Estimates, from a fitted model

# ML-estimated heat of formation [eV/atom]; ML-estimated bulk modulus B [GPa]
CGa3: 0.05 91
Bi3Cl15W: -0.96 15.3
Al3Ru5: -0.45 229
Au8Fe4Tb: -0.15 148
CdAlSiO4F: -2.92 131
CuSeO4: -0.82 54
LaK3: 0.10 5.2
BiS: -0.30 40.1